{"formula": "ZrMnMg", "sg": "Fmmm, #69", "xc": "ML-r2SCAN meta-GGA", "unscreened plasma frequency [eV]": 2.6}
{"formula": "Co2AuPSe4", "sg": "I-42m, #121", "case": "(001) facet", "xc": "ML-r2SCAN meta-GGA", "surface energy γ [J m-2]": 0.3}